Rough figures, taken from calculations and perturbed at random

1. monoclinic HfO2, complex of the S_O substitutional defect and one Zr atom in place of a host Hf atom at nearest-neighbour separation: approximate HSE06 binding energy of the pair in charge state +2 -0.11 eV